Cr1 Ge1 Mn2 N1 (P4/mmm) by ML-DFT-r2SCAN => shear modulus μ 68 GPa
ScRe2/6H-SiC(0001) interface by ML-r2SCAN with HSE06 band edges (remark: this method failed a lab check) => electron Schottky barrier 0.68 eV
Al2 Ga1 Pt1 Y2 (Pmm2) by ML-DFT-r2SCAN => intraband plasma energy at the r2SCAN level 3.99 eV
SnGeS2 (R3m), interstitial H by ML-DFT-HSE06 (remark: further charges may be stable) => acceptor ionization energy (0/−) 0.36 eV
Cu8 Th1 Y3 (Pmm2) by ML-DFT-r2SCAN => plasma energy 3.62 eV
(104) Nb1 Sc2 Zn1 surface (P4/mmm) by ML-DFT-r2SCAN => electron work function 3.74 eV
Mg8Zn9Cu3Pd12 (R3m) by ML-DFT-PBEsol => electrical resistivity at 300 K 7.4 uOhm cm
Mn2 Te5 Y2 (P6_3/mmc) by ML-r2SCAN+rVV10 => hole mass 0.54 m_0
MgEr/Ga2AsP(110) interface by ML-r2SCAN with HSE06 band edges (remark: this method failed a lab check; 4f levels left out) => electron Schottky barrier 0.96 eV
In0.125Al0.4375Ga0.4375N/In0.375Ga0.625N on AlN(0001) by ML-HSE06+SOC (remark: this method failed a lab check) => VBO (first layer − the second layer) -0.59 eV
Bi1 Ir23 Li1 S32 Sb7 (P-42m) by ML-HSEsol => estimated E_g 0.63 eV
As1 Ga1 S1 Si1 (P3m1), phosphorus on the silicon site, optimal growth conditions for forming the defect by ML-r2SCAN with HSE06 band edges (remark: further charges may be stable) => formation energy ΔE_f with the Fermi level at the center of the bandgap 1.13 eV
F3 K2 Nb1 O2 (Pnma) by ML-DFT-r2SCAN (remark: without LO-TO splitting) => maximum zone-center phonon frequency (no LO-TO splitting) 888 cm^-1
Ge3 Si1 Ti2 (C222_1), interchange of one Ge atom and one Si atom, charge: 0 by ML-DFT-r2SCAN => ΔE for site exchange of a nearby atom pair -0.04 eV
Ta–Si–Sc–O glass (20.6 at.% Ta, 7 at.% Si, 2.7 at.% Sc and 69.7 at.% O) by ML-DFT-r2SCAN (remark: a learned potential made the glass) => formation energy E_f -2.97 eV per atom
Gd3 N1 Te3 (C2/m) by ML-r2SCAN+rVV10 (remark: without LO-TO splitting) => maximum zone-center phonon frequency (no LO-TO splitting) 539 cm^-1
Rb1 Te2 Y1 (P2_1), evaluated at temperature T = 300 K by ML-r2SCAN+rVV10 => monoisotopic lattice thermal conductivity 1.36 W m⁻¹ K⁻¹
junction between SrSnO3 and LaScO3, coherently strained to (001)-oriented GdScO3 by an ML model of a dielectric-dependent hybrid+SOC (remark: this method failed a lab check) => CBO (second layer − the first layer) 2.47 eV
Pt, dilute-limit Ge incorporation by ML-DFT-r2SCAN => solution energy referenced to the solute's elemental chemical potential -0.72 eV
Ba1 Mo1 O4 (I4_1/a) by ML-PBE0 => static ε_r 9.4
junction between β-Ga2O3 and β-In0.5Ga1.5O3, coherently strained to (001)-oriented β-Al1.5In0.5O3 by an ML model of a dielectric-dependent hybrid+SOC (remark: this method failed a lab check) => VBO (first layer − the second layer) -0.14 eV
Sr3Pt2In2 (Pbcm) by ML-DFT-r2SCAN => shear modulus μ 23.2 GPa
Al1 As2 O6 (P6_3), vacant arsenic site, optimal growth conditions for forming the defect by ML-r2SCAN with HSE06 band edges (remark: further charges may be stable) => formation energy ΔE_f with the Fermi level at the center of the bandgap 5.91 eV
Sc8 Te3 (R-3m) by ML-HSE06+D3 => estimated E_g 0.00 eV